# Neural-network predictions for possibly hypothetical materials

a-Co70Ni20Hf10 was studied in ML-r2SCAN meta-GGA (remark: a learned potential made the glass; the modulus is about 15% above a fully relaxed glass's), where its Young's modulus (Y) equals 150 GPa.
Ba2Ni3CuGa2 (P-1, no. 2) was studied in ML-r2SCAN meta-GGA, where its E_form equals -0.27 eV atom⁻¹.